Estimated by a model fitted to DFT

Q: What does ML-estimated r²SCAN+rVV10 give for Fm-3m BaF2(111) on F-43m ZnS(111)A?
A: The interfacial work of separation is 0.54 J/m2.

Q: What does ML-estimated r²SCAN+rVV10 give for BaNiF6(11-20) [R-3m] with a Mo(100) [Im-3m] overlayer (remark: this method failed a lab check: work of separation)?
A: The interfacial work of separation is 3.84 J/m2.

Task: estimate the ML-estimated r²SCAN+rVV10 result for Pb3O4(100) [Pbam] with a Sr3SnO(100) [Pm-3m] overlayer (remark: this method failed a lab check: work of separation).
Answer: interfacial work of separation 2.84 J/m2

Q: What does ML-estimated r²SCAN+rVV10 give for Cmcm CaAg(010) on Cmcm BaZnOS(011) (remark: this method failed a lab check: work of separation)?
A: The interfacial work of separation is 1.11 J/m2.

Task: estimate the ML-estimated r²SCAN+rVV10 result for Ba3As2O8(0001) [R-3m] with a Sn(100) [I41/amd] overlayer (remark: this method failed a lab check: work of separation).
Answer: interfacial work of separation 0.32 J/m2

Task: estimate the ML-estimated r²SCAN+rVV10 result for KErS2(10-14) [R-3m] with a Sr(10-11) [P63/mmc] overlayer (remark: this method failed a lab check: work of separation).
Answer: interfacial work of separation 0.94 J/m2

Task: estimate the ML-estimated r²SCAN+rVV10 result for La2Pd2O5(100) [P42/m] with a Ni3N(10-11) [P6322] overlayer (remark: this method failed a lab check: work of separation).
Answer: interfacial work of separation 1.79 J/m2

Q: What does ML-estimated r²SCAN+rVV10 give for P63/mmc La(0001) on Pm-3n Nb3Au(111)?
A: The interfacial work of separation is 2.97 J/m2.

Task: estimate the ML-estimated r²SCAN+rVV10 result for Ca2Sn(100) [Pnma] with a NiSb(10-10) [P63/mmc] overlayer (remark: this method failed a lab check: work of separation).
Answer: interfacial work of separation 1.52 J/m2

Q: What does ML-estimated r²SCAN+rVV10 give for I4/mmm VNi3(101) on P-3m1 Co2AlSi2(0001)?
A: The interfacial work of separation is 4.54 J/m2.

Task: estimate the ML-estimated r²SCAN+rVV10 result for Ga(001) [Cmce] with a CoGa(110) [Pm-3m] overlayer.
Answer: interfacial work of separation 2.13 J/m2

Q: What does ML-estimated r²SCAN+rVV10 give for NbPd3(101) [I4/mmm] with a Hf5Al3N(10-11) [P63/mcm] overlayer?
A: The interfacial work of separation is 4.7 J/m2.

Q: What does ML-estimated r²SCAN+rVV10 give for MoO2(100) [P42/mnm] with a ThIr5(10-10) [P6/mmm] overlayer?
A: The interfacial work of separation is 2.48 J/m2.

Q: What does ML-estimated r²SCAN+rVV10 give for Cu2HgSiTe4(001) [I-42m] with a Ba3In2O6(001) [I4/mmm] overlayer?
A: The interfacial work of separation is 0.73 J/m2.

Q: What does ML-estimated r²SCAN+rVV10 give for Zr(0001) on Mo2C(111) (remark: this method has passed no lab check, and failed one on pairs that react)?
A: The interfacial work of separation is 4.33 J/m2.

Task: estimate the ML-estimated r²SCAN+rVV10 result for I-42m Ag2BaGeS4(001) on I4/mmm Ba2ZrS4(001).
Answer: interfacial work of separation 0.6 J/m2

Q: What does ML-estimated r²SCAN+rVV10 give for Immm Nb3B4(001) on Pnma LaScO3(001) (remark: this method failed a lab check: work of separation)?
A: The interfacial work of separation is 2.44 J/m2.

Q: What does ML-estimated r²SCAN+rVV10 give for BaCO3(101) [Pnma] with a Zr3Si(100) [P42/n] overlayer (remark: this method failed a lab check: work of separation)?
A: The interfacial work of separation is 1.24 J/m2.

Q: What does ML-estimated r²SCAN+rVV10 give for Pm-3m TiRe(111) on Fddd TiGe2(111)?
A: The interfacial work of separation is 4.52 J/m2.

Task: estimate the ML-estimated r²SCAN+rVV10 result for Cmcm BaPd(111) on P-3m1 TiSe2(0001).
Answer: interfacial work of separation 1.27 J/m2

Task: estimate the ML-estimated r²SCAN+rVV10 result for Pr2O3(110) [Ia-3] with a RuAl2(111) [Fddd] overlayer.
Answer: interfacial work of separation 1.74 J/m2

Q: What does ML-estimated r²SCAN+rVV10 give for Ti2GaN(0001) [P63/mmc] with a Sc2C(01-11) [P-3m1] overlayer?
A: The interfacial work of separation is 3.38 J/m2.

Q: What does ML-estimated r²SCAN+rVV10 give for Co2Si(100) [Pnma] with a WB(001) [I41/amd] overlayer?
A: The interfacial work of separation is 5.12 J/m2.

Task: estimate the ML-estimated r²SCAN+rVV10 result for InBi(001) [P4/nmm] with a CoB(001) [Pnma] overlayer.
Answer: interfacial work of separation 1.35 J/m2